Surrogate-model predictions

A nearest-neighbor pair of an Y atom occupying a Hf site and As substituting for O in HfO2 [Pca21] was studied in ML-estimated HSE06, where its complex binding energy for total charge +2 equals 0.77 eV.
The nearest-neighbour pair of Te on the Si sublattice and a vacancy on the C sublattice in 3C-SiC was studied in surrogate HSE06, where its binding energy (Fermi level at mid-gap) equals 0.71 eV.
O in place of one N atom paired with a Li interstitial in wurtzite AlN was studied in ML-estimated HSE06, where its binding energy (positive if they attract) (O_N(-1) + Li_i(+1) → O_N–Li_i(0)) equals 1.38 eV.
Within estimated HSE06, the nearest-neighbour pair of Ba at a site normally held by Hf and the Co interstitial in HfZrO4 [Pc] (an ordered alloy) is found to have a binding energy for Ba_Hf(0) + Co_i(+3) → Ba_Hf–Co_i(+3) of 0.55 eV.
Within estimated HSE06, interstitial Cu next to interstitial N in monoclinic ZrO2 (remark: shallow levels aren't counted) is found to have a (0/-1) level measured from the valence band maximum of 3.41 eV.
The -4 state of Cd substituting Ga and migrating via a Ga vacancy in β-Ga2O3 was studied in ML-HSE06, where its migration enthalpy equals 2.09 eV.